Machine-learning estimates, not calculations

Within ML-HSE06, the B_Hf-Y_Hf pair in HfO2 (Pca21) is found to have a neutral-state association energy of 1.33 eV.